Rb₂AgAsSe₄ [P2₁, No. 4] / ML-r2SCAN + spin-orbit coupling / conduction spin splitting coefficient α: 0.0884 eV Å
NaPb₂PaO₆ [P2₁/c, No. 14] / ML-r2SCAN + spin-orbit coupling / conduction spin splitting coefficient α: 0.0000 eV Å
BaCd₂O₃ [Immm, No. 71] / ML-r2SCAN + spin-orbit coupling / conduction spin splitting coefficient α: 0.0000 eV Å
KLaO₂ [Cmcm, No. 63] / ML-r2SCAN + spin-orbit coupling / conduction spin splitting coefficient α: 0.0000 eV Å
ZnIn₂GeAs₄ [I4̄2m, No. 121] / ML-r2SCAN + spin-orbit coupling / conduction spin splitting coefficient α: 0.1445 eV Å
KGeBrCl2 [Cmcm] / ML-r2SCAN + spin-orbit coupling / conduction spin splitting coefficient α: 0.0000 eV Å
Sr₂Sc₂O₅ [Pnma, No. 62] / ML-r2SCAN + spin-orbit coupling / conduction spin splitting coefficient α: 0.0000 eV Å
Ag₂In₂GeO₆ [C2/m, No. 12] / ML-r2SCAN + spin-orbit coupling / conduction spin splitting coefficient α: 0.0000 eV Å
CsKSr₄TeO₁₁ [P1̄, No. 2] / ML-r2SCAN + spin-orbit coupling / conduction spin splitting coefficient α: 0.0000 eV Å
Ba₂Y₂O₅ [P4/mmm, No. 123] / ML-r2SCAN + spin-orbit coupling / conduction spin splitting coefficient α: 0.0000 eV Å
LuZr2BeSi8N15 [P63mc] / ML-r2SCAN + spin-orbit coupling / conduction spin splitting coefficient α: 0.0605 eV Å
C12H8Cl2As4Pd [P21/c] / ML-r2SCAN + spin-orbit coupling / conduction spin splitting coefficient α: 0.0000 eV Å
Cs₄Sn₂HgGeS₈ [P2₁, No. 4] / ML-r2SCAN + spin-orbit coupling / conduction spin splitting coefficient α: 0.0785 eV Å
Na₂AlF₅ [Cmcm, No. 63] / ML-r2SCAN + spin-orbit coupling / conduction spin splitting coefficient α: 0.0000 eV Å
Ba₃Os₂O₁₀ [C2/m, No. 12] / ML-r2SCAN + spin-orbit coupling / conduction spin splitting coefficient α: 0.0000 eV Å
TeO₇Cl₂ [Pnma, No. 62] / ML-r2SCAN + spin-orbit coupling / conduction spin splitting coefficient α: 0.0000 eV Å
Cs₂MoO₂Se₂ [C2/c, No. 15] / ML-r2SCAN + spin-orbit coupling / conduction spin splitting coefficient α: 0.0000 eV Å
Na₃Li₃CaCl₈ [R3̄m, No. 166] / ML-r2SCAN + spin-orbit coupling / conduction spin splitting coefficient α: 0.0000 eV Å
Ge₇H₈O₂As [P2₁/c, No. 14] / ML-r2SCAN + spin-orbit coupling / conduction spin splitting coefficient α: 0.0000 eV Å
LiTlSO₄ [P6₃, No. 173] / ML-r2SCAN + spin-orbit coupling / conduction spin splitting coefficient α: 0.1227 eV Å
CaCoNbO₄F [C2/c, No. 15] / ML-r2SCAN + spin-orbit coupling / conduction spin splitting coefficient α: 0.0000 eV Å
Sr₂Zr₇O₁₆ [R3̄, No. 148] / ML-r2SCAN + spin-orbit coupling / conduction spin splitting coefficient α: 0.0000 eV Å
CsKGeSe₂S [C2/m, No. 12] / ML-r2SCAN + spin-orbit coupling / conduction spin splitting coefficient α: 0.0000 eV Å
SnPb₃S₄ [Cmmm, No. 65] / ML-r2SCAN + spin-orbit coupling / conduction spin splitting coefficient α: 0.0000 eV Å